## KS4SiY in P2_1
ML-r2SCAN+rVV10 shifted to the HSE06 gap results
Vd: 21

## Cl3F9K4 in Pnma
ML-r2SCAN+rVV10 shifted to the HSE06 gap results
Vd: 31

## CaGa2S6Si in P1
ML-r2SCAN shifted to the HSE06 gap results
Vd: 20

## BrCsO4Sr3 in P1
ML-r2SCAN shifted to the HSE06 gap results
Vd: 34

## CaAs2O4 in P21/c
ML-r2SCAN shifted to the HSE06 gap results
Vd: 31

## F6LiNiZn in P4_2nm
ML-r2SCAN+U shifted to the HSE06 gap results
Vd: 11

## AsFrNiO4 in R-3
ML-r2SCAN+U shifted to the HSE06 gap results
Vd: 43

## Cl24Fr6Li5Sc3V2 in P-1
ML-r2SCAN+U shifted to the HSE06 gap results
Vd: 35

## C3H6SbN9O in P2_1/c
ML-r2SCAN+rVV10 shifted to the HSE06 gap results
Vd: 18

## Ca3Li2O12Se4 in Fddd
ML-r2SCAN shifted to the HSE06 gap results
Vd: 39

## BaK2O8S2 in R-3m
ML-r2SCAN shifted to the HSE06 gap results
Vd: 80

## HBr in Cmc21
ML-r2SCAN+rVV10 shifted to the HSE06 gap results
Vd: 37

## Dy4GaSbTe3S6 in P31m
ML-r2SCAN shifted to the HSE06 gap results
Vd: 6

## O2TeY2 in P-3m1
ML-r2SCAN+rVV10 shifted to the HSE06 gap results
Vd: 15

## KLu8Hf6VTeO29 in P-1
ML-r2SCAN shifted to the HSE06 gap results
Vd: 30

## C14H6BiClS2O4 in P-1
ML-r2SCAN+rVV10 shifted to the HSE06 gap results
Vd: 10

## NiO4Sr3 in R-3c
ML-r2SCAN+U shifted to the HSE06 gap results
Vd: 29

## CoNa2Se2 in P-3m1
ML-r2SCAN shifted to the HSE06 gap results
Vd: 10

## Br5Fr2Sb in I4mm
ML-r2SCAN+rVV10 shifted to the HSE06 gap results
Vd: 15

## Cl6Cu2NaNp in R3
ML-r2SCAN shifted to the HSE06 gap results
Vd: 29

## CaSn3I8 in R-3m
ML-r2SCAN+rVV10 shifted to the HSE06 gap results
Vd: 9

## CHCsN2 in P2_12_12_1
ML-r2SCAN+rVV10 shifted to the HSE06 gap results
Vd: 41

## MgGa2S4 in Cccm
ML-r2SCAN shifted to the HSE06 gap results
Vd: 20

## C5H4CoN2O5 in P-1
ML-r2SCAN+rVV10 shifted to the HSE06 gap results
Vd: 25